F₂Mn₂OSe₂Sr₂ (I4/mmm), Sr interstitial migration, ion charge: 2, path: the easiest / ML-HSE06 on a learned potential's paths / migration barrier: 0.8 eV
(11̄1) S₁₆Si₃SnSr₈ surface (P1) / ML-r2SCAN+rVV10 / ionization energy: 5.0 eV
amorphous Si42As13Se45 / ML-r2SCAN+rVV10 (remark: a learned potential made the glass) / Young's modulus: 27 GPa
AgInS₂(110) [I4̄2d] contacted by Fe(100) [Im3̄m] / ML-r2SCAN+rVV10 with HSE06 band edges (remark: this method failed a lab check) / electron barrier: 0.0 eV
TiN/InAlP₂(001) interface / ML-r2SCAN with HSE06 band edges (remark: this method failed a lab check) / electron barrier: 1.2 eV
glassy Si₀.₆Y₀.₄O₁.₁₁₆N₀.₄₅₆ / an ML model of a learned potential / density: 3.8 g/cm³
Lu2GeO4Se (P21/c) / ML-r2SCAN / mean electron effective mass: 0.5 m_e
ordered Mg₀.₂Cd₀.₈Te (R3m), Cd/Mg site exchange, charge: 0 / ML-r2SCAN+rVV10 / energy to exchange two nearby atoms: -0.1 eV
AlAs/Ga₀.₇₅In₀.₂₅As heterostructure grown on GaP(001) / ML-HSE06 + spin-orbit coupling (remark: this method failed a lab check) / electron barrier from the first layer into the second: 0.1 eV
Ce2TaC2Br (P-3m1) / ML-r2SCAN / shear modulus: 59 GPa
As₄Li₄MnNi₃O₁₆ (Pm) / ML-HSE06, on the structure from r2SCAN+U / electronic permittivity: 3.2
glassy 88.7In₂O₃–11.3GeO₂ (mol%) / ML-r2SCAN (remark: a learned potential made the glass) / static dielectric constant: 16
(001) MoTaW₆ surface (P4/mmm) / ML-r2SCAN / surface energy: 3.7 J/m2
NaF(001) (rock salt structure)–NiAl(110) interface / ML-r2SCAN+rVV10 (remark: this method failed a lab check) / work of separation: 0.4 J/m²
spinel O₄Sc₂Zn, Al(Zn), at the chemical potential limit most favorable to the defect / ML-r2SCAN with HSE06 band edges (remark: further charges may be stable) / formation energy with Fermi level in mid gap: -0.3 eV
PrScAl4In2Ru2 (Pmmn), neutral Pr vacancy, Pr-rich / ML-r2SCAN / formation energy: 3.5 eV
RbCu2S3 (C2/m), (10-1) surface, from the bulk band edges / ML-r2SCAN+rVV10 / ionization energy: 4.6 eV
O₂SeY₆ (C2/m) / ML-r2SCAN+rVV10 / plasma frequency: 2.1 eV
CdNa (Fd3̄m) / ML-r2SCAN / shear modulus: 11 GPa
(001) Ba₂CuNRu surface (P4/mmm) / ML-r2SCAN / work function: 2.4 eV
Mg₂MnPt (P4/mmm) / ML-r2SCAN / plasma frequency: 5.2 eV
glassy 37.8ZrO₂–30HfO₂–11.1La₂O₃–21.1TiO₂ (mol%) / ML-r2SCAN+rVV10 (remark: a learned potential made the glass) / formation energy: -3.7 eV/atom
Al (I41/amd), dilute In solute / ML-r2SCAN / heat of solution from its element: 0.7 eV
(101̄4) NaTe₂Y surface (R3̄m) / ML-r2SCAN+rVV10 / ionization energy: 5.1 eV
Cu₃PS₄ (Pmn2₁), Ba(Cu) / ML-HSE06 (remark: further charges may be stable) / transition level above valence band (+1/0): 1.8 eV
Ga4SiSnS2 (C2) / ML-r2SCANh / static dielectric constant: 15
Si0.84375Ge0.15625/Si0.0625Ge0.9375 on Si(001) / ML-HSE06 + spin-orbit coupling (remark: this method failed a lab check) / hole barrier from the first layer into the second: -0.8 eV
TiCoSb(100) [F4̄3m] contacted by TiW(110) [Fd3̄m] [bcc (110)] / ML-r2SCAN+rVV10 with HSE06 band edges (remark: this method failed a lab check) / electron barrier: 0.5 eV
RbSmS₂(101̄4) [R3̄m] contacted by TiSe₂(0001) [P3̄m1], lattice match 3 / ML-r2SCAN+rVV10 with HSE06 band edges (remark: this method failed a lab check; 4f levels left out) / electron barrier: 2.6 eV
CuCdGaSe3 (I-42d) / ML-r2SCAN+rVV10 / bulk modulus: 66 GPa
BaS₆V₂ (C222) / ML-GW (G0W0 from r2SCAN) / estimated band gap: 1.6 eV
Ag₂BeS₄Si (Pc) / ML-r2SCAN / electronic permittivity: 5.8